Estimated by a model fitted to DFT

## Pm(0001) (P63/mmc) with a Ta(110) (Im-3m) overlayer
estimated r2SCAN+rVV10 results
ideal work of separation: 3 J/m²

## Al2O3(100) (C2/m) with a TaRuSb(110) (F-43m) overlayer
estimated r2SCAN+rVV10 results
ideal work of separation: 0.6 J/m²

## Rb2S5(001) (P212121) with a CoPt(101) (P4/mmm) overlayer
estimated r2SCAN+rVV10 results
remark: this method failed a lab check: work of separation
ideal work of separation: 1.7 J/m²

## Cs2SnCl6(111) (Fm-3m) with a BiVO4(010) (C2/c) overlayer
estimated r2SCAN+rVV10 results
ideal work of separation: 0.3 J/m²

## MgF2(101) (P42/mnm) with a LiZn(110) (Fd-3m) overlayer
estimated r2SCAN+rVV10 results
remark: this method failed a lab check: work of separation
ideal work of separation: 0.7 J/m²

## Ru(0001) (P63/mmc) with a Pd2Si(10-10) (P-62m) overlayer
estimated r2SCAN+rVV10 results
ideal work of separation: 3.9 J/m²

## W5Si3(100) (I4/mcm) with a TaB(010) (Cmcm) overlayer
estimated r2SCAN+rVV10 results
ideal work of separation: 3.6 J/m²

## Sb2Te2Se(0001) (R-3m) with a Sm(0001) (P63/mmc) overlayer
estimated r2SCAN+rVV10 results
remark: this method failed a lab check: work of separation
ideal work of separation: 1.7 J/m²